ML estimates for materials that may not exist.

ML-r2SCAN+rVV10 run on Pnma ZrPtGe(001) on Pm-3m YbTl(110), fit 2 (remark: this method failed a lab check) finished: work of separation = 2.58 J/m²
ML-r2SCAN+rVV10 with HSE06 band edges run on orthorhombic Ba2Al2Te5 in #61, Al interstitial (remark: further charges may be stable) finished: transition level above valence band (0/-1) = 1.89 eV
an ML model of a dielectric-dependent hybrid + spin-orbit coupling run on KxAg1−xNbO3 (x = 0.5)/Ba0.5Pb0.5Sn0.25Ti0.75O3 heterojunction, coherently strained to (001)-oriented KTaO3 (remark: this method failed a lab check) finished: electron barrier from the first layer into the second = 0.37 eV
ML-DFT-r2SCAN run on Zr47Ca30Pd13Ti10 glass (remark: a learned potential made the glass; the modulus is about 15% above a fully relaxed glass's) finished: Young's modulus = 39.6 GPa
ML-DFT-r2SCAN run on K2Si2BiBO8 in P-1 finished: bulk modulus = 64 GPa
ML-DFT-r2SCAN run on BaSr2Ca2Si2N6 in Pmma finished: hole mass = 1.52 m_e
ML-r2SCAN+rVV10 with HSE06 band edges run on monoclinic Y2Te3 (yttrium(III) telluride) in #12, Zr substituting for Y, at the defect's most favorable μ limit (remark: further charges may be stable) finished: formation energy with Fermi level in mid gap = 0.12 eV
ML-r2SCAN+rVV10 with HSE06 band edges run on hafnium(0001)/ML arsenene (remark: this method failed a lab check) finished: electron barrier = 1.07 eV
ML-PBEsol + spin-orbit coupling run on hexagonal HfPdGa in #190 finished: phonon-limited resistivity at 300 K = 203 μΩ cm
ML-r2SCAN+rVV10 run on bismuth(0001)/ML molybdenum diselenide finished: unrelaxed work of separation = 0.29 J/m²
ML-r2SCAN+rVV10 with HSE06 band edges run on orthorhombic MoO3 (molybdenum trioxide) in #62, Sb substituting for Mo (remark: further charges may be stable) finished: transition level above valence band (+1/0) = 1.26 eV
ML-r2SCAN+rVV10 run on amorphous Sb10Se90 (remark: a learned potential made the glass) finished: formation energy = 0.04 eV/atom
ML-DD-RSH-CAM run on RbTmO2 in R-3m, Zn on Tm's site (remark: further charges may be stable; 4f levels left out) finished: transition level above valence band (+1/0) = 1.60 eV
ML-r2SCAN+rVV10 run on rhombohedral Ba2PCl(10-14)/tetragonal zirconia(101) junction, fit 2 (remark: this method failed a lab check) finished: work of separation = 0.84 J/m²
ML-HSE06 + spin-orbit coupling run on ZnxCd1−xSe (x = 0.625)/In0.25Ga0.75As0.75Sb0.25 heterojunction, coherently strained to (110)-oriented In0.3125Ga0.6875As (remark: this method failed a lab check) finished: hole barrier from the first layer into the second = -1.23 eV
ML-r2SCAN+rVV10 with HSE06 band edges run on tetragonal manganese(II) fluoride (100) with a trigonal magnesium iodide (01-11) overlayer finished: valence offset (film less substrate) = 0.98 eV
ML-r2SCAN with hybrid band edges run on amorphous Ca0.7La0.3O1.15 on 4H-SiC (remark: a learned potential made the glass; this method failed a lab check) finished: electron barrier = -0.49 eV
ML-r2SCAN+rVV10 run on film of platinum(111) on Mo-terminated trimolybdenum silicide (110) (remark: this method failed a lab check) finished: work of separation = 5.15 J/m²
ML-r2SCAN+rVV10 with HSE06 band edges run on rhodium(110)/ML tin selenide (remark: this method failed a lab check) finished: electron barrier = 0.58 eV
an ML model of the study of adsorption in HSE06 (starting from r2SCAN's structures) run on monoclinic Ta3Tl2InGa7O19 in #15, (010) surface finished: adsorption energy of CO by HSE06 = -0.31 eV
ML-DFT-HSE06 run on hexagonal SrTiSi3O9 in #188 finished: estimated band gap = 5.04 eV
ML-r2SCAN and r2SCAN+rVV10 run on monoclinic Si2Se3S in #8 finished: electronic permittivity = 4.48
ML-DFT-r2SCAN run on Sr2CaNi6Sb6 in Imm2, Sb and Ca on each other's sites, charge: 0 finished: energy to exchange two nearby atoms = 2.19 eV
an ML model of a learned potential run on amorphous As75Ti25 oxynitride with 23% N finished: density = 4.10 g/cm³
ML-r2SCAN+rVV10 run on orthorhombic Mg5ZnCd2Se7S in #36 (remark: without LO-TO splitting) finished: highest zone-center phonon frequency = 333 cm-1
ML-rev-vdW-DF2 run on monoclinic SrCaMn2Ge4Pd2 in #13 finished: formation energy = -0.46 eV/atom
ML-DFT-r2SCAN run on orthorhombic Ba4InTaO8 in #65 finished: bulk modulus = 111 GPa
ML-DFT-r2SCAN run on orthorhombic Co5Ag6 in #71, (123) surface finished: work function = 4.48 eV
ML-DFT-r2SCAN run on monoclinic CaCr2O7 (calcium dichromate) in #4 finished: mean electron effective mass = 14.3 m_e
ML-r2SCAN+rVV10 run on film of gallium(010) on polar orthorhombic hafnia-structured hafnium oxide (210) (remark: this method failed a lab check) finished: work of separation = 1.00 J/m²
an ML model of a learned potential run on amorphous As11Ge20Se55Te14 finished: density = 4.29 g/cm³
ML-r2SCAN+rVV10 run on bcc tungsten(110)/cubic zirconia(111) junction (remark: this method failed a lab check) finished: work of separation = 1.81 J/m²